{"compound": "Ba2MgO3", "space_group": "Immm", "method": "ML-DFT-r2SCAN", "predicted energy band gap [eV]": 2.24}
{"compound": "tetragonal yttrium platinum antimonide YPt₅Sb(113) surface", "space_group": "P4/mmm", "method": "ML-RPBE", "E_ads(H) from RPBE [eV]": -0.62}
{"compound": "rhombohedral CdMgYKSeS₃", "space_group": "R3m", "system": "at 300 K", "method": "ML-r2SCAN+rVV10", "phonon thermal conductivity of the isotopically pure crystal [W m-1 K-1]": 4.4}
{"compound": "tetragonal Ga₄SrSb₂O₁₂", "space_group": "I4/m", "method": "ML-DFT-HSE06", "high-frequency dielectric constant ε∞": 3.46}
{"compound": "rhombohedral Y₈SbP₃Te₄", "space_group": "R3̄m", "method": "ML-r2SCAN+rVV10", "predicted energy band gap [eV]": 0.00}
{"compound": "Sm2ScTh2SbO2NH", "space_group": "Pmm2", "method": "ML-DFT-HSE06", "remark": "4f levels left out", "predicted energy band gap [eV]": 0.00}
{"compound": "1L-Bi₂Te₃ on a Mo (100) electrode", "method": "ML-r2SCAN+rVV10", "ideal work of separation (unrelaxed) [J m⁻²]": 3.90}
{"compound": "monoclinic cadmium phosphorus triselenide (Cd₂P₂Se₆)", "space_group": "C2/m", "method": "ML-DFT-HSE06", "ΔHf [eV atom⁻¹]": -0.40}
{"compound": "orthorhombic tin titanium oxide Sn₃TiO₅", "space_group": "Pmmn", "method": "ML-r2SCAN+U+rVV10", "predicted energy band gap [eV]": 1.46}
{"compound": "fcc Al (111)/cubic VN (100) junction", "method": "ML-r2SCAN+rVV10", "remark": "this method failed a lab check", "work of separation [J m⁻²]": 1.48}
{"compound": "NdPtIn3", "space_group": "I4mm", "system": "(110) surface", "method": "ML-DFT-r2SCAN", "vacuum work function [eV]": 3.92}
{"compound": "Zr electrode on a-Al₂O₃", "method": "ML-DFT-r2SCAN", "remark": "a learned potential made the glass", "work of separation W_sep without relaxation [J m⁻²]": 3.53}
{"compound": "tetragonal Ni₂Sc₃Al intermetallic", "space_group": "P4/mmm", "method": "ML-DFT-r2SCAN", "shear modulus [GPa]": 49}
{"compound": "orthorhombic Co₂Si (001)/hexagonal Ti₂AlC (0001) junction", "method": "ML-r2SCAN+rVV10", "remark": "this method failed a lab check", "work of separation [J m⁻²]": 4.83}
{"compound": "Pt3Ga2S2", "space_group": "I4/m", "system": "(101) surface", "method": "an ML model of the study of adsorption in HSE06 (starting from r2SCAN's structures)", "adsorption energy E_ads of Cl at the HSE06 level [eV]": -0.53}
{"compound": "(SiO₂)₀.₆₄(ZrO₂)₀.₃₆ glass", "method": "ML-r2SCAN with HSE06's shift", "remark": "a learned potential made the glass; this method failed a lab check", "predicted E_Tauc [eV]": 5.78}
{"compound": "Li4Ru6Ga2Al5", "space_group": "I4/mmm", "system": "(001) surface", "method": "ML-r2SCAN+rVV10", "surface formation energy [J m⁻²]": 0.43}
{"compound": "film of TiN (001) on In₂O₃ (0001) (corundum type)", "method": "ML-r2SCAN+rVV10 with HSE06 band edges", "electron injection barrier [eV]": -0.74}
{"compound": "Co₇₅Ni₆B₁₉ glass (at.%)", "method": "ML-DFT-r2SCAN", "remark": "a learned potential made the glass", "formation energy per atom [eV atom⁻¹]": 0.04}
{"compound": "tetragonal calcium yttrium carbide CaY₂C₂", "space_group": "P4/mbm", "method": "ML-DFT-r2SCAN", "bulk elastic modulus [GPa]": 79}
{"compound": "MgSiH5C13Cl6F4", "space_group": "P21/c", "method": "ML-DFT-HSE06", "high-frequency dielectric constant ε∞": 2.85}
{"compound": "orthorhombic Nb₅Te₈P₅S₈", "space_group": "Amm2", "method": "ML-DFT-r2SCAN", "unscreened plasma frequency [eV]": 1.42}
{"compound": "monoclinic ZnCu₂GeO₄(101̄) surface", "space_group": "C2/m", "method": "ML-DFT-r2SCAN", "ionisation energy [eV]": 4.88}
{"compound": "Sr3CaBe4Si4", "space_group": "Pm", "method": "ML-DFT-r2SCAN", "ΔHf [eV atom⁻¹]": -0.35}
{"compound": "tetragonal yttrium telluride Y₅Te₃", "space_group": "P4/nmm", "method": "ML-DFT-r2SCAN", "intrinsic resistivity at 300 K [micro-ohm cm]": 71}
{"compound": "orthorhombic SbO₅As", "space_group": "P2₁2₁2₁", "system": "oxygen-site vacancy", "method": "ML-DFT-HSE06", "remark": "further charges may be stable", "(−/0) defect level above the top of the valence band [eV]": 3.65}
{"compound": "orthorhombic cesium yttrium manganese selenide CsYMnSe₃(010) surface", "space_group": "Cmcm", "method": "an ML model of the study of adsorption in HSE06 (starting from r2SCAN's structures)", "adsorption energy E_ads of N at the HSE06 level [eV]": 2.33}
{"compound": "Ti2Ta2Pt", "space_group": "I4/mmm", "method": "ML-DFT-r2SCAN", "bulk elastic modulus [GPa]": 186}
{"compound": "BaY2SnSe6", "space_group": "Pmn21", "method": "ML-r2SCAN and PBEsol+U", "εs": 17.6}
{"compound": "film of CuPd (110) on zinc blende-type BAs (110)", "method": "ML-r2SCAN+rVV10 with HSE06 band edges", "electron injection barrier [eV]": 1.52}
{"compound": "cubic Pd₃IrSn₄Y₄La₇", "space_group": "P4̄3m", "system": "lanthanum vacancy (V_{La}) diffusion, path: the easiest", "method": "ML-r2SCAN on a learned potential's paths", "migration barrier Em [eV]": 0.82}
{"compound": "tetragonal strontium titanium oxide Sr₃Ti₂O₇", "space_group": "P4/mmm", "method": "ML-DFT-HSE06", "high-frequency dielectric constant ε∞": 4.60}